Estimated by a model fitted to DFT

compound	space group	case	method	migration barrier [eV]
GaP	F-43m	migration of interstitial Co, zinc-blende, charge 0	estimated r2SCAN	0.39